Estimates, from a fitted model

# ML-estimated band gap [eV]; ML-estimated formation enthalpy [eV/atom]; ML-estimated incompressibility [GPa]; ML-estimated static dielectric constant ε_s
Mn0.8V0.2O2, 1.06 -1.99 160 20.4
Rb3Nb2As0.3P0.7Se11, 1.53 -0.81 18 10.9
Sr3SnSb2Se8, 0.92 -1.13 39 35.4
Tl2ZnS2, 1.83 -0.54 27 24.9
Al3AgAs2O2, 1.37 -1.45 80 15.9
KSbAs2Se6, 1.49 -0.38 19 22.0
tetragonal La1.76Sc0.24MoO6 (space group No. 121), 3.54 -3.08 100 14.2
Mo2V1.94Sb0.06O9, 1.49 -2.20 35 8.4